Estimates for ideal, clean interfaces

At the estimated r2SCAN+rVV10 level, a Ru(0001) coating on YTaO₄(1̄11) (remark: this method failed a lab check: a work of adhesion's change between two substrates) shows a work of separation of 1.2 J/m².
At the estimated r2SCAN+rVV10 level, P42/mnm V8N(110) on Fm-3m PbSe(100) (remark: this method failed a lab check: work of separation) shows a work of separation of 2.6 J/m².
At the estimated r2SCAN+rVV10 level, Pm-3m TiRu(110) on P63/mmc Cd(0001) shows a work of separation of 2.4 J/m².
According to estimated r2SCAN+rVV10, Pt(001) on Ca-ended CaZrO3(010) (orthorhombic perovskite structure) (remark: this method failed a lab check: a work of adhesion's change between two substrates) has a work of separation of 1.6 J/m².
According to estimated r2SCAN+rVV10, Pm-3m YPt3(100) on Pnma LaYO3(100) (remark: this method failed a lab check: work of separation) has a work of separation of 1.7 J/m².
According to estimated r2SCAN+rVV10, Na(110) on WO2(111) (tugarinovite structure) (remark: this method has passed no lab check, and failed one on pairs that react) has a work of separation of 1.1 J/m².
At the estimated r2SCAN+rVV10 level, a cubic ZnGa₂O₄(100)/tetragonal MgF₂(100) junction shows a work of separation of 0.9 J/m².
At the estimated r2SCAN+rVV10 level, a cubic BeTe(110)/monoclinic Ca₃WO₆(001) junction shows a work of separation of 1.3 J/m².
At the estimated r2SCAN+rVV10 level, a cubic NbO(100)/cubic Pd(100) junction shows a work of separation of 4.5 J/m².
According to estimated r2SCAN+rVV10, a hexagonal Nb₄AlC₃(0001)/orthorhombic YCrO₃(110) junction (remark: this method failed a lab check: work of separation) has a work of separation of 2.7 J/m².
At the estimated r2SCAN+rVV10 level, a cubic Bi₂Ru₂O₇(111)/tetragonal MnPd(110) junction shows a work of separation of 2.5 J/m².
At the estimated r2SCAN+rVV10 level, a cubic LuIr₂(110)/monoclinic BiSe₂(100) junction (remark: this method failed a lab check: work of separation) shows a work of separation of 2.8 J/m².
At the estimated r2SCAN+rVV10 level, R32 Ni3Se2(10-11) on P21/m MoTe2(001) shows a work of separation of 0.5 J/m².
According to estimated r2SCAN+rVV10, a cubic Ni(100)/cubic HfIr₃(110) junction has a work of separation of 4.6 J/m².
At the estimated r2SCAN+rVV10 level, a Sn(100) coating on TiB(210) (remark: this method has passed no lab check, and failed one on pairs that react) shows a work of separation of 2.4 J/m².
According to estimated r2SCAN+rVV10, a trigonal SrMg₂Bi₂(0001)/rhombohedral Fe₂O₃(0001) junction has a work of separation of 2.5 J/m².